## rhombohedral titanium gallium nitride Ti₃Ga₂N₂ (No. 166)
ML-r²SCAN results
predicted band gap: 0.0 eV

## monoclinic titanium ruthenium silicide Ti₂RuSi₂ (No. 12)
ML-HSE results
predicted band gap: 0.0 eV

## RbCl(110)/SiB₃(110) interface, lattice match 2
ML-r2SCAN+rVV10 with HSE06 band edges results
valence offset (film less substrate): -3.5 eV

## C3N4 (Pmn21)
ML-r²SCAN results
predicted band gap: 4.2 eV

## tetragonal CdIn₄Sb₄S(1 2 0) (No. 82)
ML-r2SCAN+rVV10 results
surface energy: 0.5 J/m2

## rhombohedral calcium ruthenium carbide CaRuC(011̄8) (No. 166)
ML-r2SCAN+rVV10 results
work function: 3.2 eV

## rhombohedral SnS₂ (stannic sulfide) (No. 166), Sn-site Ni, Δμ at the growth limit of lowest defect ΔHf
ML-r2SCAN+rVV10 with HSE06 band edges results
remark: further charges may be stable
formation energy with Fermi level in mid gap: 1.0 eV

## monoclinic C₁₅H₁₇NO₃ (No. 4)
ML-HSE results
predicted band gap: 4.5 eV